ML-r2SCAN+rVV10 predicts that B6H6Si2O (space group P21/c) has an E_form of -0.25 eV/atom.

an ML model of the study of a defect (r2SCAN+rVV10, against HSE06's band edges) gives substitutional bromine on the tellurium site in Mg7CdHg8Te16 (space group #115) (remark: further charges may be stable) an E_form (mid-gap Fermi level, growth conditions favoring the defect) of 0.31 eV.

ML-HSE06 gives CsSc(SeO4)2 (space group P-3m1) a high-frequency dielectric constant ε_∞ of 2.55.

ML-r2SCAN predicts that HoNi4C4 (space group I4/m) has a B_0 of 200 GPa.

ML-r2SCAN gives a (010)-oriented barium zinc oxide surface (space group #63) a meta-GGA (r2SCAN) adsorption energy for *O of 2.06 eV.

ML-r2SCAN, quasi-harmonic to first order gives MnRhZn (space group #2) a r²SCAN orientation-averaged coefficient of linear thermal expansion at 300 K of 12.8 ppm/K.

ML-r2SCAN predicts that Hf2Cr3Fe (space group #12) has a Drude plasma energy ħΩ_p of 2.58 eV.

ML-r2SCAN with HSE06 band edges predicts that titanium trialuminide on a silicon (111) substrate, with interfacial Zr (remark: this method failed a lab check) has an electron Schottky barrier of 0.37 eV.

ML-r2SCAN gives LiPN2 (space group I-42d) (at 300 K) a monoisotopic lattice thermal conductivity of 47 W/m-K.

ML-r2SCAN predicts that melt-quenched amorphous Fe37Si26Co18B19 (remark: a learned potential made the glass) has a formation energy of -0.08 eV/atom.

ML-HSE06 + SOC predicts that ZnS/AlSb on GaSb(001) (remark: this method failed a lab check) has a conduction band lineup (AlSb measured from ZnS) of 0.94 eV.

ML-r2SCAN predicts that LiCa4YMg2S8 (space group #12) has an electronic dielectric permittivity ε_el (r2SCAN meta-GGA) of 4.88.